All results below come from a machine-learned surrogate that estimates what the named method would give; none is a calculation or measurement. Some random noise has been added.

Within ML-predicted r²SCAN, the relaxed work of separation (cost per unit area of detaching the film, with the impurity on the more favourable face) for a film of W(110) on MgO(110) (rock salt structure) with 1.3e15 fluorine atoms per square centimetre at the interface (remark: not checked against measurements) comes to 0.99 J m-2.
In ML-predicted r²SCAN, the relaxed separation energy per unit area associated with Ta(110) in contact with YAlO₃(100) (orthorhombic perovskite structure) across an interface containing fluorine impurities at 2.6e14 cm⁻² (remark: not checked against measurements) is 1.7 J m-2.
ML-predicted r²SCAN relaxed separation work (lower of the values for leaving the impurity on the film or on the substrate) for Sn(100) on WB(110) (α-MoB structure) with 3/4 ML of chlorine between them (remark: not checked against measurements): 0.16 J m-2.
Estimated work of adhesion (energy per area to part the interface into relaxed surfaces, leaving the impurity where the energy is lower) for Pt(001) on HfO₂(1̄11) (baddeleyite structure) with 0.22 ML of fluorine trapped beneath the film (remark: not checked against measurements) (ML-predicted r²SCAN): 1.08 J m-2.
With ML-predicted r²SCAN, the work of separation after relaxation for Nb(110)/V₂C(111) (ζ-Fe2N structure) with manganese at a dose of 1.2e15 cm^-2 between film and substrate (remark: not checked against measurements) is about 4.72 J m-2.
With ML-predicted r²SCAN, the interfacial work of separation for the Cr(110)/Si₃N₄(101̄0) (β-silicon nitride structure) junction incorporating 7.3 atoms of oxygen per square nanometre (remark: not checked against measurements) is 1.7 J m-2.
For Nb(110) on Ta-terminated Ta₂B(001) (CuAl2 structure) with zirconium at a dose of 1.2e15 cm^-2 trapped beneath the film (remark: this method has passed no lab check, and failed one on pairs that react), the ML-predicted r²SCAN+rVV10 work of separation (relaxed separated slabs minus the joined interface, per unit area, with the impurity on its preferred side) is about 3.69 J m-2.
Density functional theory with ML-predicted r²SCAN+rVV10 puts the relaxed interfacial work of separation for the Sn(100)/CoSi₂(111) (fluorite structure) interface with aluminum at 13.9 atoms per nm² (remark: this method has passed no lab check, and failed one on pairs that react) at 1.5 J m-2.
The predicted interfacial work of separation for the Cu(001)/RuB₂(110) (ruthenium diboride structure) stack with silicon at a coverage of 3/4 ML between the layers (remark: this method has passed no lab check, and failed one on pairs that react), using ML-predicted r²SCAN+rVV10, is 2.97 J m-2.
The entry for the Sb(0001)/AlN(112̄0) (wurtzite structure) stack with sulfur at a coverage of 0.86 ML between the layers (remark: this method failed its lab check) records the ML-predicted r²SCAN+rVV10 relaxed separation work (lower of the values for leaving the impurity on the film or on the substrate) as 0.4 J m-2.
Modelling the interface between Ru(0001) and Al₂SiO₅(001) (andalusite structure) containing 0.80 ML of titanium (remark: this method failed a lab check: a work of adhesion's change between two substrates) with ML-predicted r²SCAN+rVV10, one finds that the impurity-modified work of separation is 2.5 J m-2.
In the ML-predicted r²SCAN description of AgMg(110) on Mg-terminated MgB₂(0001) (aluminium diboride structure) with an amount of nitrogen equivalent to 1/3 ML between them (remark: not checked against measurements), the impurity-modified work of separation is about 2.5 J m-2.
The ML-predicted r²SCAN+rVV10 number for the relaxed adhesion energy (work per area to split the interface, minimized over which surface keeps the impurity) of W(110)/LaAlO₃(112̄0) (rhombohedral perovskite structure) with 9.9 atoms of boron per square nanometre between film and substrate (remark: this method failed a lab check: a work of adhesion's change between two substrates) is 2.0 J m-2.
Next is the Tl(0001)/BaWO₄(001) (scheelite structure) boundary decorated with 6.3e14 boron atoms per square centimetre (remark: not checked against measurements), where ML-predicted r²SCAN puts the work of separation after relaxation at 0.48 J m-2.
As for Pb(111) deposited over carbon at a dose of 1.2e15 cm^-2 on NaCl(001) (rock salt structure) (remark: not checked against measurements), the work of adhesion (energy per area to part the interface into relaxed surfaces, leaving the impurity where the energy is lower) with ML-predicted r²SCAN comes out at about 0.0 J m-2.
Note on Sb(0001) in contact with Mo-terminated SrMoO₃(001) (cubic perovskite structure) across an interface containing an amount of fluorine equivalent to 1.14 ML (remark: not checked against measurements): work of separation after relaxation with ML-predicted r²SCAN is 0.1 J m-2.
